- P3̄m1 palladium ditelluride (0001)/P4̄2₁m AgYTe₂(100) contact: ML-r2SCAN+rVV10 with HSE06 band edges (remark: this method failed a lab check) electron injection barrier 0.6 eV
- P4/mmm CuAu(001)/P4₂/mnm tin dioxide (110) contact: ML-r2SCAN+rVV10 with HSE06 band edges (remark: this method failed a lab check) electron injection barrier -0.2 eV
- P6₃/mmc chromium aluminum carbide (101̄0)/Fd3̄m carbon(110) contact: ML-r2SCAN+rVV10 with HSE06 band edges (remark: this method failed a lab check) electron injection barrier 4.1 eV
- Fm3̄m palladium(111)/I4̄2d CuBSe₂(101) contact: ML-r2SCAN+rVV10 with HSE06 band edges (remark: this method failed a lab check) electron injection barrier 1.7 eV
- P6₃/mmc cobalt(0001)/I4/mmm Rb₂HgO₂(001) contact: ML-r2SCAN+rVV10 with HSE06 band edges (remark: this method failed a lab check) electron injection barrier 2.7 eV
- Fm3̄m scandium monoselenide (100)/P4̄3m copper tantalum sulfide (110) contact: ML-r2SCAN+rVV10 with HSE06 band edges (remark: this method failed a lab check) electron injection barrier 0.8 eV
- Fm3̄m vanadium nitride (100)/P6₃/mmc ScAl₃C₃(0001) contact: ML-r2SCAN+rVV10 with HSE06 band edges (remark: this method failed a lab check) electron injection barrier 0.9 eV
- P4/nmm Ta₂Se(001)/P2₁3 ruthenium monosilicide (100) contact: ML-r2SCAN+rVV10 with HSE06 band edges (remark: this method failed a lab check) electron injection barrier 0.3 eV
- Fm3̄m copper(111)/P6₃mc magnesium telluride (101̄0) contact: ML-r2SCAN+rVV10 with HSE06 band edges (remark: this method failed a lab check) electron injection barrier 1.5 eV
- Cmcm BaPd(010)/Pnma distrontium germanide (001) contact: ML-r2SCAN+rVV10 with HSE06 band edges (remark: this method failed a lab check) electron injection barrier 0.4 eV
- Pnma Pt2Ge3(100) on Fd-3m ZnAl2O4(110): ML-r2SCAN+rVV10 with HSE06 band edges (remark: this method failed a lab check) electron injection barrier 2.6 eV
- Fm-3m DyH2(111) on Pca21 Bi2MoO6(120): ML-r2SCAN+rVV10 with HSE06 band edges (remark: this method failed a lab check; 4f levels left out) electron injection barrier 0.1 eV
- P4₂/mnm molybdenum dioxide (101)/C2/c zinc metasilicate (100) contact: ML-r2SCAN+rVV10 with HSE06 band edges (remark: this method failed a lab check) electron injection barrier 1.2 eV
- P2₁3 rhodium silicide (100)/P4̄m2 InGaAs₂(100) [zincblende (110)] contact: ML-r2SCAN+rVV10 with HSE06 band edges (remark: this method failed a lab check) electron injection barrier 0.1 eV
- Pnnm Pd₂B(101)/Cmc2₁ disilicon dinitride oxide (110) contact: ML-r2SCAN+rVV10 with HSE06 band edges (remark: this method failed a lab check) electron injection barrier 4.4 eV
- Pbcn V2C(110) on Pnma Sr2Ge(001): ML-r2SCAN+rVV10 with HSE06 band edges (remark: this method failed a lab check) electron injection barrier 0.3 eV
- Cmcm Hf3AlN(010) on Fm-3m BaS(100): ML-r2SCAN+rVV10 with HSE06 band edges (remark: this method failed a lab check) electron injection barrier 0.1 eV
- Pm3̄m YZn(100)/I23 Bi₁₂GeO₂₀(100) contact: ML-r2SCAN+rVV10 with HSE06 band edges (remark: this method failed a lab check) electron injection barrier 0.5 eV
- P2₁2₁2 Pd₇Se₄(010)/P4₂/nmc zirconia(100) contact: ML-r2SCAN+rVV10 with HSE06 band edges (remark: this method failed a lab check) electron injection barrier 2.5 eV
- Fm-3m Pt(111) on I41/amd BaCu2O2(100): ML-r2SCAN+rVV10 with HSE06 band edges (remark: this method failed a lab check) electron injection barrier 1.6 eV
- P4/mmm TiAlN₂(001) [rock salt (100)]/C2/c SrGa₄O₇(100) contact: ML-r2SCAN+rVV10 with HSE06 band edges (remark: this method failed a lab check) electron injection barrier 0.4 eV
- P2₁/m hafnium tritelluride (001)/Pn3̄m SiC₂N₄(100) contact: ML-r2SCAN+rVV10 with HSE06 band edges (remark: this method failed a lab check) electron injection barrier 3.3 eV
- Fm-3m Cu(111) on P-3m1 MgO2H2(0001), fit 2: ML-r2SCAN+rVV10 with HSE06 band edges (remark: this method failed a lab check) electron injection barrier 5.0 eV
- Fm-3m Au(111) on Pm-3m CsHgF3(110): ML-r2SCAN+rVV10 with HSE06 band edges (remark: this method failed a lab check) electron injection barrier 0.6 eV
- P21212 Pd7Se4(100) on Fm-3m SnF3(110): ML-r2SCAN+rVV10 with HSE06 band edges (remark: this method failed a lab check) electron injection barrier 1.5 eV
- Fm3̄m niobium carbide (100)/F4̄3m zinc sulfide (110) contact: ML-r2SCAN+rVV10 with HSE06 band edges (remark: this method failed a lab check) electron injection barrier 1.4 eV
- Im3̄m radium(100)/Pnma strontium yttrium oxide (001) contact: ML-r2SCAN+rVV10 with HSE06 band edges (remark: this method failed a lab check) electron injection barrier 0.6 eV
- Cmcm ZrSi2(010) on Fm-3m SrF2(110), fit 2: ML-r2SCAN+rVV10 with HSE06 band edges (remark: this method failed a lab check) electron injection barrier 1.8 eV
- Fm3̄m platinum(111)/Fm3̄m polonium dioxide (111) contact: ML-r2SCAN+rVV10 with HSE06 band edges (remark: this method failed a lab check) electron injection barrier 0.3 eV
- Pm3̄m VRh₃(110)/Pnma calcium hydride (011) contact: ML-r2SCAN+rVV10 with HSE06 band edges (remark: this method failed a lab check) electron injection barrier 1.2 eV
- P213 PtAl(110) on R-3m CuRhO2(01-12): ML-r2SCAN+rVV10 with HSE06 band edges (remark: this method failed a lab check) electron injection barrier 1.2 eV
- Fm3̄m aluminum(111)/Pnma antimony trisulfide (101) contact: ML-r2SCAN+rVV10 with HSE06 band edges (remark: this method failed a lab check) electron injection barrier 0.5 eV